Estimates, from a fitted model

# ML-estimated temperature of fusion [kelvins]; ML-estimated Young's modulus [GPa]; ML-estimated bulk modulus B [GPa]
Li3In: 748 32 25.7
Ce17Sn4: 1251 50 33.1
NaScCr2: 1142 56 47.4
SrCa: 1000 17 14.5
Pd3As2S2: 927 58 76
Cs2HgGeSe4: 932 21 17.2
GdP4B3: 1814 190 122
Cs3GdCl6: 1044 20 16.3
SnCl4: 290 12 8.1
Ba2Mg2PdF12: 1093 71 50
LiNa2Tl3: 615 25 25.0
NaAs7: 673 36 24.6
YSI: 1621 35 23.0
HfFe4: 1874 210 156
MnGeP: 1102 170 95
SiOBr2: 387 15 9.8